{"compound": "amorphous Hf74Nb16Si10 oxide", "method": "ML-r²SCAN+rVV10", "remark": "a learned potential made the glass", "Young's modulus E [GPa]": 127}